This document contains no calculations or measurements, only machine-learned estimates of what each named method would give. Some random noise has been added.

Modelling the P-Mo pair (P_Te–Mo_i) in CdTe with estimated HSE, one finds that the complex binding energy (energy cost of separating the pair) for neutral pair from neutral constituents is about 1.9 eV.
The estimated HSE data give the binding energy for neutral pair from neutral constituents (positive means attraction) for the molybdenum interstitial complexed with substitutional beryllium in diamond (C) as 7.8 eV.
For a system consisting of the nearest-neighbour pair of the Pd adatom and substitutional C on the Se site in 1L WSe2 (remark: all defects neutral), the estimated HSE pairwise binding energy is about 2.52 eV.
Our estimated HSE estimate of the interstitial-to-cluster binding energy for a dopant-vacancy complex of composition SeV in α-Ge with one Ru atom in an interstitial position attached (remark: all defects neutral) is about 3.2 eV.
Modelling Pt (001)/α-cristobalite-structured SiO2 (111) with Al impurities at 6.7e14 cm⁻² between film and substrate (remark: this method failed a lab check: a work of adhesion's change between two substrates) with estimated r2SCAN+rVV10, one finds that the relaxed work of separation is 1.4 J/m².
Applied to the complex formed by a Nb interstitial defect and a Sc atom occupying an Al lattice site (Nb_i–Sc_Al) in rhombohedral lanthanum aluminate (R-3c), estimated HSE gives the binding energy (neutral defects, isolated defects minus complex) as 1.20 eV.
Property: binding energy (positive if they attract) (between neutral defects); system: Ga on Si's site next to O on Si's site in zinc-blende SiGe (F-43m, an ordered alloy); estimated HSE value: 1.0 eV.
Using estimated HSE, we find that the E_b (neutral defects, positive if bound) for a defect pair of an aluminum interstitial defect and silicon-site arsenic in zinc-blende SiGe (modeled as an ordered alloy) is 0.2 eV.
The estimated r2SCAN+rVV10 data give the impurity-modified work of separation for Ta (110) bonded to BaO (110) with 0.41 ML of O in between (remark: this method failed a lab check: a work of adhesion's change between two substrates) as about 1.5 J/m².
When Sr (111) bonded to N-terminated Ta2N (-12-11) with C at a coverage of 0.29 ML in between (remark: not checked against measurements) is treated with estimated r²SCAN, the relaxed separation work (lower of the values for leaving the impurity on the film or on the substrate) is 1.8 J/m².
If you need the relaxed work of separation (cost per unit area of detaching the film, with the impurity on the more favourable face) for the interface between Sn (100) and MoB2 (10-14) containing a sheet density of 6.4e14 Mn atoms per cm² (remark: not checked against measurements), estimated r²SCAN gives about 2.50 J/m².
Property: binding energy E_b (neutral defects, isolated defects minus complex); system: S_Si-Na_Ge in zinc-blende SiGe (compositionally ordered alloy); estimated HSE value: 3.5 eV.
